ML estimates (not simulated directly)

ML-r²SCAN+rVV10 run on a-Zr₁₆Bi₁₆Pb₆.₁O₆₂ (remark: a learned potential made the glass) finished: mass density ρm = 7.2 g cm⁻³
ML-r²SCAN+rVV10 run on a-Mg–La–Hf–O–N (25.8 at.% Mg, 17.5 at.% La, 2.8 at.% Hf, 47 at.% O and 7 at.% N) (remark: a learned potential made the glass) finished: mass density ρm = 5.1 g cm⁻³
ML-r²SCAN+rVV10 run on a-B₂₄.₇Zn₉.₂Al₇.₉O₅₈.₂ (remark: a learned potential made the glass) finished: mass density ρm = 2.9 g cm⁻³
ML-r²SCAN+rVV10 run on amorphous Ta83W17 oxide (remark: a learned potential made the glass) finished: mass density ρm = 7.0 g cm⁻³
ML-r²SCAN+rVV10 run on a-B₁₅.₄Si₁₅.₄Sr₇.₇O₆₁.₅ (remark: a learned potential made the glass) finished: mass density ρm = 2.7 g cm⁻³
ML-r2SCAN run on amorphous Fe85P6Y9 (remark: a learned potential made the glass) finished: mass density ρm = 7.0 g cm⁻³
ML-r²SCAN+rVV10 run on a-W–P–O–N (26 at.% W, 2.3 at.% P, 48.1 at.% O and 23.7 at.% N) (remark: a learned potential made the glass) finished: mass density ρm = 6.9 g cm⁻³
ML-r²SCAN+rVV10 run on a-BaGeSe (atomic ratio Ba:Ge:Se = 51:40:9) (remark: a learned potential made the glass) finished: mass density ρm = 5.0 g cm⁻³
ML-r²SCAN+rVV10 run on a-Ba–Zr–Al–O–N (19.6 at.% Ba, 14.2 at.% Zr, 10.7 at.% Al, 38.3 at.% O and 17.2 at.% N) (remark: a learned potential made the glass) finished: mass density ρm = 4.9 g cm⁻³
ML-r²SCAN+rVV10 run on a-GeSbSe (atomic ratio Ge:Sb:Se = 56:16:28) (remark: a learned potential made the glass) finished: mass density ρm = 5.2 g cm⁻³
ML-r²SCAN+rVV10 run on a-Ba–B–O–N (24.5 at.% Ba, 20.9 at.% B, 51.8 at.% O and 2.7 at.% N) (remark: a learned potential made the glass) finished: mass density ρm = 4.6 g cm⁻³
ML-r²SCAN+rVV10 run on a-GeSiTe (atomic ratio Ge:Si:Te = 6:42:52) (remark: a learned potential made the glass) finished: mass density ρm = 4.2 g cm⁻³
ML-r²SCAN+rVV10 run on a-GeSiSbS (atomic ratio Ge:Si:Sb:S = 35:4:16:45) (remark: a learned potential made the glass) finished: mass density ρm = 3.9 g cm⁻³
ML-r²SCAN+rVV10 run on a-P₂₁Si₅.₉Mg₄.₄O₆₈.₇ (remark: a learned potential made the glass) finished: mass density ρm = 2.5 g cm⁻³
ML-r²SCAN+rVV10 run on amorphous Ca44Si43Mg13 oxynitride with 47% N (remark: a learned potential made the glass) finished: mass density ρm = 2.9 g cm⁻³
ML-r²SCAN+rVV10 run on a-Nb₁₁.₆Si₁₁.₃Hf₈.₅O₆₈.₆ (remark: a learned potential made the glass) finished: mass density ρm = 4.6 g cm⁻³
ML-r²SCAN+rVV10 run on a-Hf₁₆.₂Ta₁₁Y₂.₆La₂.₆O₆₇.₆ (remark: a learned potential made the glass) finished: mass density ρm = 8.4 g cm⁻³
ML-r²SCAN+rVV10 run on a-CoAsTe (atomic ratio Co:As:Te = 12:20:68) (remark: a learned potential made the glass) finished: mass density ρm = 5.6 g cm⁻³
ML-r²SCAN+rVV10 run on a-Ti₁₇.₃Hf₁₀La₇.₃O₆₅.₅ (remark: a learned potential made the glass) finished: mass density ρm = 6.1 g cm⁻³
ML-r²SCAN+rVV10 run on a-Al₂₇Si₇.₈Na₆.₁O₅₉.₁ (remark: a learned potential made the glass) finished: mass density ρm = 2.8 g cm⁻³
ML-r2SCAN run on CrNiB metallic glass (atomic ratio Cr:Ni:B = 63:28:9) (remark: a learned potential made the glass) finished: mass density ρm = 7.1 g cm⁻³
ML-r²SCAN+rVV10 run on a-Al₂₄.₂Si₁₁.₃Y₂.₃O₆₂.₃ (remark: a learned potential made the glass) finished: mass density ρm = 3.0 g cm⁻³
ML-r²SCAN+rVV10 run on amorphous La20Al9Te29S42 (remark: a learned potential made the glass) finished: mass density ρm = 4.8 g cm⁻³
ML-r²SCAN+rVV10 run on a-Ga₁₆.₈Nb₁₂Ti₄.₁Bi₁.₄O₆₅.₆ (remark: a learned potential made the glass) finished: mass density ρm = 4.8 g cm⁻³
ML-r²SCAN+rVV10 run on amorphous Zn oxynitride with 52% N (remark: a learned potential made the glass) finished: mass density ρm = 5.3 g cm⁻³
ML-r²SCAN+rVV10 run on a-Si–Ga–Al–Zr–O–N (28.8 at.% Si, 3.3 at.% Ga, 2.9 at.% Al, 1.5 at.% Zr, 50.8 at.% O and 12.7 at.% N) (remark: a learned potential made the glass) finished: mass density ρm = 2.7 g cm⁻³
ML-r²SCAN+rVV10 run on a-Ti–Sr–Ta–O–N (25.3 at.% Ti, 5.6 at.% Sr, 4.2 at.% Ta, 61 at.% O and 3.9 at.% N) (remark: a learned potential made the glass) finished: mass density ρm = 4.7 g cm⁻³
ML-r2SCAN run on FeSiB metallic glass (atomic ratio Fe:Si:B = 75:9:16) (remark: a learned potential made the glass) finished: mass density ρm = 7.1 g cm⁻³
ML-r²SCAN+rVV10 run on amorphous Ta95N5 oxide (remark: a learned potential made the glass) finished: mass density ρm = 7.3 g cm⁻³
ML-r²SCAN+rVV10 run on amorphous Al46Y43Si6Zr5 oxynitride with 33% N (remark: a learned potential made the glass) finished: mass density ρm = 4.2 g cm⁻³
ML-r²SCAN+rVV10 run on a-Hf–Al–O–N (30.8 at.% Hf, 11.4 at.% Al, 16.2 at.% O and 41.6 at.% N) (remark: a learned potential made the glass) finished: mass density ρm = 8.8 g cm⁻³
ML-r²SCAN+rVV10 run on a-Ti₂₈.₉Ba₃.₁Si₂.₄O₆₅.₆ (remark: a learned potential made the glass) finished: mass density ρm = 4.0 g cm⁻³